According to ML-r2SCAN+rVV10, Fm-3m Cs2PtCl6(111) on P-3m1 Ba5Ta4O15(0001) (remark: this method failed a lab check) has a W_sep of 0.33 J m⁻².
According to ML-r2SCAN+rVV10, a cubic CaF2(111)/orthorhombic Ca2Sn(001) junction (remark: this method failed a lab check) has a W_sep of 0.54 J m⁻².
At the ML-r2SCAN+rVV10 level, a tetragonal ZnIn2Se4(100)/tetragonal Sn(100) junction (remark: this method failed a lab check) shows a W_sep of 0.60 J m⁻².
According to ML-r2SCAN+rVV10, Fm-3m Au(111) on F-43m VFeSb(110) (remark: this method failed a lab check) has a W_sep of 2.53 J m⁻².
According to ML-r2SCAN+rVV10, a tetragonal InGaAs2(100) [zincblende (110)]/hexagonal Pt2Ge(10-10) junction, fit 4 (remark: this method failed a lab check) has a W_sep of 1.85 J m⁻².
According to ML-r2SCAN+rVV10, a tetragonal Y2BiO2(001)/orthorhombic YF3(010) junction, fit 2 (remark: this method failed a lab check) has a W_sep of 0.83 J m⁻².
At the ML-r2SCAN+rVV10 level, a TaN(10-10) [P-6m2]/cubic LaNi2(100) junction, fit 4 (remark: this method failed a lab check) shows a W_sep of 2.69 J m⁻².
According to ML-r2SCAN+rVV10, a cubic Nb3Au(110)/SiO2(100) [I-42d] junction (remark: this method failed a lab check) has a W_sep of 3.06 J m⁻².
At the ML-r2SCAN+rVV10 level, a monoclinic MoO2(100)/hexagonal BN(0001) junction (remark: this method failed a lab check) shows a W_sep of 0.38 J m⁻².
According to ML-r2SCAN+rVV10, a monoclinic Ni3Sn4(001)/orthorhombic ZrO2(110) junction (remark: this method failed a lab check) has a W_sep of 1.23 J m⁻².
According to ML-r2SCAN+rVV10, a trigonal PdTe2(0001)/trigonal SnS2(0001) junction, fit 2 (remark: this method failed a lab check) has a W_sep of 0.29 J m⁻².
At the ML-r2SCAN+rVV10 level, a cubic ScNiBi(100)/cubic SrO(100) junction (remark: this method failed a lab check) shows a W_sep of 1.01 J m⁻².
According to ML-r2SCAN+rVV10, a hexagonal Pr(0001)/hexagonal FeSn(10-10) junction (remark: this method failed a lab check) has a W_sep of 2.69 J m⁻².
According to ML-r2SCAN+rVV10, P-3m1 ZrS2(0001) on I4/mmm CaO2(001) (remark: this method failed a lab check) has a W_sep of 0.33 J m⁻².
At the ML-r2SCAN+rVV10 level, a cubic Mo(100)/orthorhombic Ag3Sn(100) junction (remark: this method failed a lab check) shows a W_sep of 3.03 J m⁻².
At the ML-r2SCAN+rVV10 level, a hexagonal Tl(10-11)/cubic GaSb(110) junction (remark: this method failed a lab check) shows a W_sep of 0.71 J m⁻².